Estimates from a network trained on simulations (not calculations)

Within ML-r²SCAN+U and HSE06, Rb$_2$KCoF$_6$ (space group P4mm) is found to have a clamped-ion dielectric permittivity ε(∞) of 2.12. The O vacancy (VO) in Zr$_9$Ti$_3$Al$_{16}$Se$_{12}$O$_{36}$ (space group P2$_1$) was studied in ML-DD-RSH-CAM (remark: further charges may be stable), where its (+1/0) thermodynamic transition level above the valence band edge equals 2.20 eV. Within ML-r2SCAN, Rh$_2$Ir$_7$Pt (space group P$\bar{1}$) is found to have an incompressibility of 349 GPa. CsAcCoO$_4$ (space group P2$_1$/m) was studied in ML-r²SCAN+U, where its incompressibility equals 37.2 GPa. amorphous La71B16Sc13 was studied in ML-r2SCAN (remark: a learned potential made the glass), where its volumetric mass density equals 5.74 g/cm^3. Within ML-r²SCAN+rVV10, BiSI (space group Pma2) (remark: without LO-TO splitting) is found to have a highest-frequency Γ mode without LO–TO splitting of 295 cm^-1. a Ge$_{0.4375}$Si$_{0.5625}$/Ge$_{0.1875}$Si$_{0.8125}$ heterostructure, coherently strained to (001)-oriented Si$_{0.25}$Ge$_{0.75}$ was studied in ML-HSE06 with spin–orbit coupling (remark: this method failed a lab check), where its ΔE$_c$ (Si$_{0.8125}$Ge$_{0.1875}$ relative to Si$_{0.5625}$Ge$_{0.4375}$) equals -0.23 eV. Within ML-r²SCAN+rVV10, BaCaCuBi (space group P$\bar{1}$) is found to have an estimated band gap of 0.20 eV.